A fitted model's guesses for known or invented materials (not first-principles results):

Sr2Ca2TeO3 (No. 2) was studied in ML-r²SCAN and r²SCAN+rVV10, where its electronic permittivity equals 4.3.

Within ML-r²SCAN with HSE06's shift, amorphous Al77B14Zr9 oxide (remark: a learned potential made the glass; this method failed a lab check) is found to have a predicted Tauc gap of 5.7 eV.

Within ML-r²SCAN+rVV10, BaSe(100)/BaAu2O4(112) (remark: this method failed a lab check) is found to have a work of separation of 1.4 J/m².

Within ML-r²SCAN+rVV10, Sn(100)/CuTe(001) (remark: this method failed a lab check) is found to have a work of separation of 0.4 J/m².

Within ML-r²SCAN+rVV10, BiSb2S5 (No. 2) is found to have a bulk modulus of 24 GPa.

Within ML-r²SCAN+U, MnFe3O8 (No. 186) is found to have an electron effective mass of 6 electron masses.

Within ML-r²SCAN+rVV10, KC4O3SF9 (P-1) is found to have an electron effective mass of 3 electron masses.

Y3In3IrZn2 (No. 189) was studied in ML-r²SCAN, where its predicted band gap equals 0.0 eV.